{"compound": "Si2P4Pd2Se2S13", "space_group": "C2/m", "method": "ML-r²SCAN+rVV10", "hole mass [m_e]": 2.4}
{"compound": "CaSb3O4N3", "space_group": "C2/m", "method": "ML-r²SCAN+rVV10", "hole mass [m_e]": 1.5}
{"compound": "CsNbS2", "space_group": "C2/c", "method": "ML-r²SCAN+rVV10", "hole mass [m_e]": 0.9}
{"compound": "ZnNiPt2O6", "space_group": "Cmmm", "method": "ML-r²SCAN+U", "hole mass [m_e]": 1.6}